According to ML-DFT (r2SCAN), Mo11H12F6 (#2) has a r2SCAN band gap without spin-orbit coupling of 0.93 eV.